Formula  Symmetry  Theory  ε_∞
YCu2InO4  P-3m1  ML-r2SCAN  4.88
In8Fe3Te3Se12  P1  ML-r2SCAN+rVV10 and PBEsol+U  8.2